Learned estimates of DFT results for known or invented materials:

When Y6Rh2Ge in Immm is calculated with ML-DFT-r2SCAN, the energy of formation is -0.66 eV per atom.